Machine-learning estimates, not calculations

θ-Al2O3, S_i in charge state +2; ML-estimated r2SCAN; migration enthalpy: 0.73 eV
HfZrO4 (space group Pc), iron atom at an interstitial site beside yttrium on the hafnium site, an ordered alloy; ML-HSE06 (remark: shallow levels aren't counted); E(-1/-3) − E_VBM: 5.36 eV
monoclinic HfO2, complex of a Fe atom occupying a Hf site and Lu on the Hf site; ML-predicted HSE06 (remark: shallow levels aren't counted); +1/0 level relative to the VBM: 0.48 eV
diamond (C), F_C-V_C pair; surrogate HSE06 (remark: shallow levels aren't counted); +2/+1 level relative to the VBM: 0.75 eV
4H-SiC (space group P63mc), pair made of Be at the Si position and vanadium at the Si position; ML-predicted HSE06 hybrid DFT (remark: shallow levels aren't counted); triple acceptor level (-2/-3) above Ev: 3.12 eV
quartz-type GeO2, diffusing H interstitials with charge -1; ML-estimated HSE06; migration barrier: 0.88 eV
monoclinic ZrO2, Y_Zr-V_Zr pair; surrogate HSE06; binding energy for Y_Zr(-1) + v_Zr(-2) → Y_Zr–v_Zr(-3): 0.07 eV
2H-MoS2 (space group P63/mmc), Ge replacing a Mo atom beside a Ga atom occupying a S site; surrogate HSE06 (remark: shallow levels aren't counted); depth of the +1/0 level below the CBM: 1.39 eV
germanium, C_i interstitial next to a F_i interstitial; ML-HSE06 (remark: shallow levels aren't counted); 0/-1 level relative to the VBM: 0.47 eV
silicon, Se on Si's site next to interstitial Cr; surrogate HSE06; binding energy (positive if they attract) (Se_Si(0) + Cr_i(+1) → Se_Si–Cr_i(+1)): 0.87 eV
α-quartz SiO2, 1NN complex of Re occupying one Si site with Na at an interstitial site; ML-HSE06; binding energy of the pair in charge state 0: 1.8 eV